ML estimates for known or invented materials (not calculations):

| crystal | space group | case | method | remark | result |
|---|---|---|---|---|---|
| FeRhAs4 | P2/m | (110) surface | ML-RPBE | - | RPBE-calculated nitrogen adsorption energy ΔE_N* 1.28 eV |
| MgSeO3 | No. 62 | Co_Mg defect | ML-DD-RSH-CAM | further charges may be stable | transition level ε(0/−) measured from the VBM 5.12 eV |
| aluminum tantalum oxide (AlTaO4) | No. 12 | Al vacancy migration, ion charge: 3, path: the easiest | ML-r2SCAN on a learned potential's paths | - | Em 1.86 eV |
| potassium strontium bromide (KSrBr3) | No. 62 | (001) surface plane, from the bulk band edges | ML-HSE06 | - | ionization potential (IP) 7.47 eV |
| Cu7Cd7Zn7VAl7Te30 | No. 176 | In_Cd defect | ML-HSE06 | further charges may be stable | transition level ε(+/0) measured from the VBM 1.05 eV |
| glassy P/Ti-doped SiO2 (10 cation % P and 6 cation % Ti) | - | - | ML-r2SCAN | a learned potential made the glass | εs 4.12 |
| Au (001) on a W-terminated W2B (001) (CuAl2 structure) substrate | - | - | ML-r2SCAN+rVV10 | this method failed a lab check | work of separation W_sep 4.06 J m⁻² |
| Cr4Ba2GeSe10 | No. 2 | - | ML-r2SCAN+rVV10 | - | electron band mass 2.08 m0 |
| InMgON | No. 26 | absolute temperature 300 K | ML-r2SCAN | - | isotopically pure κph 32 W/mK |
| V3Ti3SrBa2Na3O18 | No. 156 | - | ML-r2SCAN | - | r2SCAN high-frequency relative permittivity 4.47 |
| zirconium ruthenium antimonide (Zr2Ru3Sb2) | No. 160 | (01-12) surface plane | ML-r2SCAN | - | surface energy 1.90 J m⁻² |
| La4PtCu3 | Pm | - | ML-r2SCAN | - | electron-phonon resistivity at 300 K 90 μΩ-cm |
| amorphous Ge47Sb21S32 | - | - | ML-r2SCAN+rVV10 | a learned potential made the glass | formation energy per atom (E_form) -0.03 eV atom⁻¹ |
| 1L BiOI/In (001) | - | - | ML-r2SCAN+rVV10 | - | rigid work of separation 0.30 J m⁻² |
| amorphous C53Si43N4 at 2.334 g/cm³ | - | - | ML-r2SCAN+rVV10 | a learned potential made the glass | formation energy per atom (E_form) 0.35 eV atom⁻¹ |
| I41/amd TiO2(101) on P42/mnm FeGa3(111) | - | - | ML-r2SCAN+rVV10 with HSE06 band edges | - | VBO (TiO2 relative to FeGa3) -2.83 eV |
| potassium lithium protactinium telluride (K2Li2PaTe4) | No. 12 | absolute temperature 300 K | ML-r2SCAN | - | isotopically pure κph 1.43 W/mK |
| ordered Ga0.5Al0.5As | No. 160 | Mg_Ga defect | ML-HSE06 | further charges may be stable | transition level ε(0/−) measured from the VBM 0.03 eV |
| glassy lanthanum-germanium-phosphorus-sulfur (47 at.% La, 14 at.% Ge, 18 at.% P and 21 at.% S) | - | - | ML-r2SCAN+rVV10 | a learned potential made the glass | density 5.67 g/cc |
| Ti2Bi2Cd2OF2 | No. 139 | neutral Vac_Ti defect, Ti-rich conditions | ML-r2SCAN | - | formation enthalpy 2.36 eV |
| Sr7Ca4Zn8Cu2 intermetallic | No. 160 | one zinc and one strontium atom with their lattice sites swapped, charge: 0 | ML-r2SCAN | - | E_f (close antisite pair) 1.39 eV |
| PtCuPS2 | No. 36 | (100) surface plane | an ML model of the study of adsorption in HSE06+D4 (starting from r2SCAN's structures) | - | energy change on hydrogen adsorption using the HSE06 hybrid functional with Grimme's D4 dispersion -0.43 eV |
| Si2TaO2N3 | No. 63 | (010) surface plane | ML-r2SCAN | - | surface energy 1.39 J m⁻² |
| CuGa2/Ga2AsSb (110) | - | - | ML-r2SCAN | - | interface energy 0.63 J m⁻² |
| Ta2YRh intermetallic | No. 131 | - | ML-r2SCAN | - | K0 154 GPa |
| cubic MgS (100) deposited on tetragonal InGaSb2 (001) [zincblende (100)] | - | - | ML-r2SCAN+rVV10 with HSE06 band edges | - | VBO (MgS relative to InGaSb2) -2.35 eV |
| magnesium gold indium selenide (MgAuInSe3) | No. 8 | - | ML-r2SCAN+rVV10 | - | effective mass of holes 0.60 m0 |
| ScMg14In intermetallic | No. 123 | - | ML-r2SCAN | - | shear modulus G 20.3 GPa |
| OsRb4K2BrCl17 | No. 12 | - | ML-r2SCAN+rVV10 | - | effective mass of holes 7.0 m0 |
| nickel tin arsenide (NiSnAs) | No. 225 | - | ML-revTPSS | - | predicted bandgap 0.00 eV |
| glassy germanium-arsenic-antimony-tellurium-sulfur (21 at.% Ge, 26 at.% As, 12 at.% Sb, 5 at.% Te and 36 at.% S) | - | - | ML-HSE06 | a learned potential made the glass | predicted band gap excluding tail states 1.86 eV |
| melt-quenched amorphous indium-germanium (82 at.% In and 18 at.% Ge) | - | - | ML-r2SCAN+rVV10 | a learned potential made the glass | formation energy per atom (E_form) 0.07 eV atom⁻¹ |